Mg4Sc2O9 in C2/c by ML-r2SCAN+U -> formation energy from the elements -2.80 eV per atom